ML-r2SCAN meta-GGA predicts that Y2W3O12 (Pba2) has an estimated band gap of 4.78 eV.